ML estimates for possibly hypothetical materials (not first-principles results)

Q: What does an ML model of a dielectric-dependent hybrid with spin–orbit coupling give for the K0.5Na0.5Ta0.5Nb0.5O3/BaSnO3 heterojunction, pseudomorphic on PrScO3(001) (remark: this method failed a lab check)?
A: The conduction-band edge of BaSnO3 above that of K0.5Na0.5Ta0.5Nb0.5O3 is -0.3 eV.

Q: What does an ML model of a dielectric-dependent hybrid with spin–orbit coupling give for the Sr0.5Ca0.5SnO3/BaZrO3 heterojunction, pseudomorphic on Ba0.5Pb0.5TiO3(001) (remark: this method failed a lab check)?
A: The conduction-band edge of BaZrO3 above that of Sr0.5Ca0.5SnO3 is 0.9 eV.

Q: What does an ML model of a dielectric-dependent hybrid with spin–orbit coupling give for β-Al1.25Ga0.75O3/β-Al0.25In0.5Ga1.25O3 on β-Al0.25Ga1.75O3(001) (remark: this method failed a lab check)?
A: The conduction-band edge of β-Al0.25In0.5Ga1.25O3 above that of β-Al1.25Ga0.75O3 is -1.3 eV.

Q: What does an ML model of a dielectric-dependent hybrid with spin–orbit coupling give for La0.5Y0.5ScO3/KNbO3 on NaSbO3(001) (remark: this method failed a lab check)?
A: The conduction-band edge of KNbO3 above that of La0.5Y0.5ScO3 is -3.5 eV.

Task: estimate the ML model of a dielectric-dependent hybrid with spin–orbit coupling result for PbSnO3/Ba0.5Pb0.5SnO3 on KNbO3(001) (remark: this method failed a lab check).
Answer: conduction-band edge of Ba0.5Pb0.5SnO3 above that of PbSnO3 -0.3 eV

Q: What does an ML model of a dielectric-dependent hybrid with spin–orbit coupling give for the BiScO3/YGa0.25Lu0.75O3 heterojunction, pseudomorphic on PrScO3(001) (remark: this method failed a lab check)?
A: The conduction-band edge of YGa0.25Lu0.75O3 above that of BiScO3 is 2.0 eV.

Task: estimate the ML model of a dielectric-dependent hybrid with spin–orbit coupling result for Ba0.5Ca0.5Hf0.25Ti0.75O3/LaGa0.5Sc0.5O3 on SrTiO3(001) (remark: this method failed a lab check).
Answer: conduction-band edge of LaGa0.5Sc0.5O3 above that of Ba0.5Ca0.5Hf0.25Ti0.75O3 3.0 eV

Q: What does an ML model of a dielectric-dependent hybrid with spin–orbit coupling give for Sr0.5Ca0.5SnO3/SrSnO3 on SrTiO3(001) (remark: this method failed a lab check)?
A: The conduction-band edge of SrSnO3 above that of Sr0.5Ca0.5SnO3 is -0.3 eV.

Q: What does an ML model of a dielectric-dependent hybrid with spin–orbit coupling give for β-In0.5Ga1.5O3/β-Al0.75In0.25GaO3 on β-In0.5Ga1.5O3(−201) (remark: this method failed a lab check)?
A: The conduction-band edge of β-Al0.75In0.25GaO3 above that of β-In0.5Ga1.5O3 is 0.5 eV.

Task: estimate the ML model of a dielectric-dependent hybrid with spin–orbit coupling result for the Sr0.5Ca0.5TiO3/CaSnO3 heterojunction, pseudomorphic on BaHf0.25Ti0.75O3(001) (remark: this method failed a lab check).
Answer: conduction-band edge of CaSnO3 above that of Sr0.5Ca0.5TiO3 0.1 eV

Q: What does an ML model of a dielectric-dependent hybrid with spin–orbit coupling give for the Sr0.5Pb0.5SnO3/BaSn0.25Ti0.75O3 heterojunction, pseudomorphic on YAlO3(001) (remark: this method failed a lab check)?
A: The conduction-band edge of BaSn0.25Ti0.75O3 above that of Sr0.5Pb0.5SnO3 is -0.5 eV.

Task: estimate the ML model of a dielectric-dependent hybrid with spin–orbit coupling result for the La0.5Y0.5ScO3/LaGaO3 heterojunction, pseudomorphic on BaTiO3(001) (remark: this method failed a lab check).
Answer: conduction-band edge of LaGaO3 above that of La0.5Y0.5ScO3 -0.8 eV